ML-r2SCAN meta-GGA gives orthorhombic Bi2SbVO8 (space group Cmmm) a c-axis electron effective mass of 0.93 m0.